Rough figures, taken from calculations and perturbed at random.

Method: approximate r2SCAN; property: E(solute at interface) − E(solute in bulk Si0.5Ge0.5); structure: Te substituting for Ge or Si at the interface between Si0.5Ge0.5 and the Ge(001) substrate (0.78×10¹⁴ per cm²) (remark: the alloy is an ordered stand-in); value: 0.03 eV.
Approximate r2SCAN lowest site segregation energy ΔE_seg for In in W at 750 K: -1.6 eV.
Applied to a hafnium vacancy defect neighboring zirconium incorporated on the hafnium sublattice (VHf–ZrHf) in HfO2 (Pca21, #29) (remark: the host may rearrange around Zr_Hf–v_Hf(-1); Zr_Hf–v_Hf can rearrange into a lower defect), approximate HSE06 gives the double acceptor level (2-/-) below Ec as 4.54 eV.
System: a L12 ScRh3 (100) contact to cubic TiPtGe (100) (remark: this method failed a lab check: a barrier's change between two metals on one substrate); functional: approximate r2SCAN+rVV10 with HSE06 band edges; Ec − EF at the interface: about 1.17 eV.
For the two-dimensional migration barrier ΔEm in the (0 0 1) plane (upper limit) of F_i diffusion in θ-Al2O3 (C2/m, #12, charge state -1), approximate r2SCAN yields 1.49 eV.
Next is Zn on Ga's site next to interstitial H in zinc-blende GaP (F-43m), where approximate HSE06 puts the transition level (2-/0) above Ev at about 1.97 eV.
Note on a ZrSiTe contact to monolayer InSe: unrelaxed W_sep with approximate r2SCAN+rVV10 is about 0.01 J/m^2.
The entry for a film of zinc-blende BN (110) on cubic GaSb (110) records the approximate r2SCAN+rVV10 with HSE06 band edges CBO (BN − GaSb) as 1.88 eV.
With exchange and correlation described by approximate HSE06, the E_mig within the (0 0 1) plane for Ar_i diffusion in bulk 2H-WSe2 (P63/mmc, #194, charge state 0) (remark: r2SCAN's barrier changed by -0.32 eV from the smaller supercell to the larger, so it may not be converged in the cell's size) is 1.73 eV.
We report the approximate r2SCAN donor level (0/+) above Ev for the carbon self-interstitial neighboring phosphorus incorporated on the carbon sublattice (C_i–P_C) in 4H-SiC (P63mc, #186) (remark: P_C–C_i(0) is lower with its parts further apart) as 1.57 eV.
Property: association energy for (Al_Hf–N_O)^{•••} from Al_Hf′ + N_O^{••••} (isolated defects minus complex); system: nitrogen incorporated on the oxygen sublattice neighboring aluminum incorporated on the hafnium sublattice (NO–AlHf) in monoclinic HfO2 (P21/c, #14); approximate PBE0 value: 2.93 eV.
According to approximate r2SCAN, the activation energy for diffusion (Ea) for diffusion of the Si_Ag-v_Ag complex in Ag equals 0.9 eV.
Note on Ir with Au in solid solution (800 K): GB segregation free energy with approximate r2SCAN is about -0.89 eV.
With approximate HSE06 + SOC, the CBO (Hg0.125Mg0.875Se0.4375Te0.5625 − Zn0.625Cd0.375Te) for Zn0.625Cd0.375Te/Hg0.125Mg0.875Se0.4375Te0.5625 grown on GaSb(001) is -0.22 eV.
Entry for GaAs0.9375Sb0.0625/Al0.75Ga0.25As grown on GaAs(001): approximate HSE06 + SOC CBO (Al0.75Ga0.25As − GaAs0.9375Sb0.0625) = 0.25 eV.
Note that the approximate HSE06 band line-up shift (Si0.5Ge0.5 minus Si) for the oxygen interstitial defect at the interface formed by Si0.5Ge0.5 on the (110) face of silicon (1.19×10¹⁴ per cm²) (remark: the alloy is an ordered stand-in) is 0.01 eV.
If you need the segregation energy from bulk Si for a substitutional C impurity (Ge or Si site) at the Si0.5Ge0.5-on-Si(111) interface (1.95×10¹⁴ per cm²) (remark: the alloy is an ordered stand-in), approximate r2SCAN gives -0.1 eV.
